Provenance: each value below was estimated by a machine-learned model emulating the named method, and none was calculated or measured. Some random noise has been added.

The interfacial segregation energy (energy at the preferred interface site, taking the semiconductor interior as zero) obtained with estimated DFT (r2SCAN) for the hydrogen interstitial at the boundary between SiGe (110) and a film of Cr3Si (remark: an idealized interface) is about -1.2 eV.
Based on estimated DFT (r2SCAN), the segregation energy (best interface site versus semiconductor bulk, negative values favour pile-up) for a single arsenic atom replacing Si at the junction of TaC and Si (001) (remark: an idealized interface) is estimated at -1.0 eV.
For bismuth on the Si sublattice at the Mg (hcp)/Si (110) interface (remark: an idealized interface), the segregation energy per atom (most stable interface position minus a position inside the semiconductor) at the estimated DFT (r2SCAN) level of theory is -1.2 eV.
Using estimated DFT (r2SCAN), we find that the energy of segregation (dopant at the optimal interface site minus dopant in the semiconductor) for the VGe2/SiGe (001) interface with the Ti_i defect (remark: an idealized interface) is -2.95 eV.
In estimated DFT (r2SCAN), the segregation energy (best interface site versus semiconductor bulk, negative values favour pile-up) associated with boron on the Si sublattice placed at the Yb-on-Si (111) interface (remark: an idealized interface) is -0.62 eV.
If estimated DFT (r2SCAN) is used for sulfur at a site normally held by Si at the plane of contact between Ru and Si (111) (remark: an idealized interface), the resulting interfacial dopant segregation energy is -1.55 eV.
The entry for interstitial boron in the interfacial region of HfRu (relaxed from COD 1538250)/Si (110) (remark: an idealized interface) records the estimated DFT (r2SCAN) solute segregation energy (energy with the dopant at its preferred interface site less that with it in the semiconductor) as -3.54 eV.
Density functional theory with estimated DFT (r2SCAN) puts the interface segregation energy (referenced to the dopant inside the semiconductor, negative if the best interface site attracts it) for a single arsenic atom replacing Si at an interface site in the Ir2Si/Si (110) stack (remark: an idealized interface) at about -1.1 eV.
We consider an interface between CuAl2 and Ge (110) containing a single silicon atom replacing Ge (remark: an idealized interface), for which the estimated DFT (r2SCAN) segregation energy (energy change on moving the dopant from inside the semiconductor to its most stable interface site) is about -0.03 eV.
Result for the Mo_i defect in the interfacial region of Bi/Si (001) (remark: an idealized interface), estimated DFT (r2SCAN) level, segregation energy (dopant energy at the best interface site minus that inside the semiconductor): -0.6 eV.
The estimated DFT (r2SCAN) value of the dopant segregation energy (positive if the dopant prefers the semiconductor interior to every interface site) for interstitial silver at the interface between Sr (fcc) and Si (111) (remark: an idealized interface) is about -2.9 eV.
The estimated DFT (r2SCAN) interface segregation energy (referenced to the dopant inside the semiconductor, negative if the best interface site attracts it) for the P_Si substitutional defect at the boundary between Si (001) and a film of ZrGe2 (C49) (remark: an idealized interface) is -0.9 eV.
System: a single gold interstitial at the boundary between Si (001) and a film of Sr (fcc) (remark: an idealized interface); functional: estimated DFT (r2SCAN); segregation energy (minimum dopant energy over interface sites minus its energy within the semiconductor): about -4.13 eV.
Going by estimated DFT (r2SCAN), the bulk-to-interface transfer energy (dopant energy at the best interface site minus that in the semiconductor) for indium substituting for Si placed at the Hf5Ge3-on-SiGe (001) interface (remark: an idealized interface) should be -0.91 eV.
We consider an interstitial titanium atom at the interface that Ge (110) forms with Ru2Si (remark: an idealized interface), for which the estimated DFT (r2SCAN) minimum segregation energy (interface minus semiconductor interior, at the most favourable site) is -3.48 eV.
The entry for scandium at an interstitial site at the junction of Rh2Si and Si (110) (remark: an idealized interface) records the estimated DFT (r2SCAN) segregation energy per atom (most stable interface position minus a position inside the semiconductor) as about -3.65 eV.
Using estimated DFT (r2SCAN), we find that the segregation energy per dopant atom for one arsenic atom in place of a host Si atom sitting between the YAs (rock salt) film and the Si (001) surface (remark: an idealized interface) is -0.9 eV.
